Estimates from a network trained on simulations (not first-principles results)

Q: What does ML-r²SCAN give for Al2Zr3O6(BO3)2 in R-3?
A: The electronic permittivity is 4.02.

Task: estimate the ML-HSE06 result for chromium(II) diphosphate (Cr2P2O7) in C2/c.
Answer: electronic permittivity 2.89

Q: What does ML-r2SCANh give for LiBr·2H2O in P21/c?
A: The electronic permittivity is 2.35.

Q: What does ML-HSE06 give for Y2GeRuO8 in C2?
A: The electronic permittivity is 4.99.

Q: What does ML-r²SCAN give for rhodium sulfate (Rh2(SO4)3) in R-3?
A: The electronic permittivity by r2SCAN is 4.04.

Task: estimate the ML-HSE06 result for Li2Fe(SeO4)2 in P21/c.
Answer: electronic permittivity 2.75

Task: estimate the ML-r²SCAN result for Cu4ZrS4 in I-42m.
Answer: electronic permittivity 7.83

Task: estimate the ML-r²SCAN result for Na3CaEu2BiSb2 in Amm2.
Answer: electronic permittivity by r2SCAN 9.6